Estimated by a model fitted to DFT

With ML-estimated r2SCAN, we obtain for Sb hopping via vacancies in Nb (Im-3m) (bcc, on Nb's site, paired with a vacancy of Nb) a kinetic barrier to long-range diffusion of 1.02 eV.
Calculations on Ge atom at an interstitial site [0] in ZrSiO4 (I41/amd) (zircon-type) with estimated r2SCAN yield a rate-limiting migration barrier of 0.41 eV.
With surrogate r2SCAN, we obtain for the +1 state of Al_i in ZrO2 (monoclinic) a migration barrier of 2.52 eV.
Calculations on Te_int with charge 0 in GaAs (zinc-blende) with ML-HSE06 yield a rate-limiting migration barrier of 0.93 eV.